# A fitted model's guesses (not first-principles results)

[ML-r²SCAN] Pd6Au2BP (space group R-3): plasma energy ħω_p = 3.87 eV